A fitted model's guesses for possibly hypothetical materials.

With ML-r2SCAN+rVV10, we obtain for NaGaO2 (R-3m) a bulk elastic modulus of 142 GPa.